Q: What does ML-HSE06+SOC give for InGaAs (75% In)/AlGaSb (87.5% Al) grown on AlAs(001) (remark: this method failed a lab check)?
A: The ΔEc (Al0.875Ga0.125Sb relative to In0.75Ga0.25As) is 0.6 eV.

Q: What does ML-r²SCAN with HSE06 band edges give for Br on S's site in Cu2GaAsSe2S2 (C2) (in the growth that favours it most) (remark: further charges may be stable)?
A: The formation energy (EF = Eg/2) is 1.1 eV.

Task: estimate the ML-r²SCAN result for hexagonal Zr9Cd4O3 (P63/mmc, #194).
Answer: compression modulus 122 GPa

Q: What does ML-r²SCAN+rVV10 with HSE06 band edges give for R-3m Bi2Te3(0001) on P63mc CdS(11-20)?
A: The ΔEv (Bi2Te3 relative to CdS) is 0.8 eV.

Q: What does ML-r²SCAN and r²SCAN+rVV10 give for Ba3TiGa6Si3Se18S3 (C2/c)?
A: The total (electronic + ionic) dielectric constant is 12.

Q: What does ML-r²SCAN give for amorphous As94Sc6 oxide (remark: a learned potential made the glass)?
A: The estimated band gap (tail states included) is 3.3 eV.

Task: estimate the ML-r²SCAN result for a Ta2Si contact to InAs(001).
Answer: interfacial energy per unit area (γ_int) 1.1 J/m^2

Q: What does ML-DD-r²SCANH with spin-orbit coupling give for orthorhombic MgCd2Se2O (Cmc21, #36)?
A: The estimated Eg is 2.4 eV.